These calculated values have been blurred a little, so none is exact.

Here the valence band offset E_v(PtSeTe) − E_v(WSSe) for a WSSe/PtSeTe heterobilayer (remark: this method failed a lab check: barrier for holes) is given by approximate r2SCAN+rVV10 with HSE06 band edges as 0.9 eV.
The short answer is that the approximate r2SCAN+rVV10 with HSE06 band edges valence band offset E_v(GaSe) − E_v(ZrS3) for a ZrS3/GaSe heterobilayer (remark: this method failed a lab check: barrier for holes) is about 0.75 eV.
Going by approximate r2SCAN+rVV10 with HSE06 band edges, the valence band offset E_v(phosphorene) − E_v(Bi2Te2S) for a Bi2Te2S/phosphorene heterobilayer (remark: this method failed a lab check: barrier for holes) should be -0.01 eV.
Within the approximate r2SCAN+rVV10 with HSE06 band edges approximation, the valence band offset E_v(Mo0.5W0.5Se2) − E_v(PtSeTe) for a PtSeTe/MoxW1−xSe2 (x = 0.5) heterobilayer (remark: this method failed a lab check: barrier for holes) takes the value -0.7 eV.
With exchange and correlation described by approximate r2SCAN+rVV10 with HSE06 band edges, the valence band offset E_v(WSe2) − E_v(PbFI) for a PbFI/WSe2 heterobilayer (remark: this method failed a lab check: barrier for holes) is about 2.0 eV.
When a PdS2/MoSeTe heterobilayer (remark: this method failed a lab check: barrier for holes) is treated with approximate r2SCAN+rVV10 with HSE06 band edges, the valence band offset E_v(MoSeTe) − E_v(PdS2) is 1.17 eV.
